Machine-learning estimates (not calculations).

AgHg2AlS4 in No. 121, H in an interstitial position by an ML model of the study of a defect (r2SCAN, against HSE06's band edges) (remark: further charges may be stable) => defect formation energy (DFE) with E_F at the center of the band gap, under defect-favoring growth conditions 0.63 eV
ordered Ba0.25Sr0.75HfO3 in No. 1, Li in an interstitial position by an ML model of the study of a defect (r2SCAN, against HSE06's band edges) (remark: further charges may be stable) => defect formation energy (DFE) with E_F at the center of the band gap, under defect-favoring growth conditions -0.13 eV
CuInH4N4 in No. 215, native N interstitial by an ML model of the study of a defect (r2SCAN, against HSE06's band edges) (remark: further charges may be stable) => defect formation energy (DFE) with E_F at the center of the band gap, under defect-favoring growth conditions 2.73 eV
Y3Ag3TeS8 in No. 166, S vacancy, in the growth that favours it most by ML-r2SCAN with HSE06 band edges (remark: further charges may be stable) => formation energy (E_F = E_g/2) 1.98 eV
Cu2MoS4 in P-42m, Cu vacancy, in the growth that favours it most by ML-r2SCAN+rVV10 with HSE06 band edges (remark: further charges may be stable) => formation energy (E_F = E_g/2) 0.95 eV
Mg2BaBeS4 in No. 157, Ba on the Be site, in the growth that favours it most by ML-r2SCAN with HSE06 band edges (remark: further charges may be stable) => formation energy (E_F = E_g/2) 1.89 eV
Ba3ScBi3 in No. 64, Sr-on-Sc substitution by an ML model of the study of a defect (r2SCAN+rVV10, against HSE06's band edges, with one trapped carrier's self-interaction removed) (remark: further charges may be stable) => defect formation energy (DFE) with E_F at the center of the band gap, under defect-favoring growth conditions 0.81 eV
GaAlSe3 in No. 12, native Al interstitial, in the growth that favours it most by ML-r2SCAN with HSE06 band edges (remark: further charges may be stable) => formation energy (E_F = E_g/2) 2.00 eV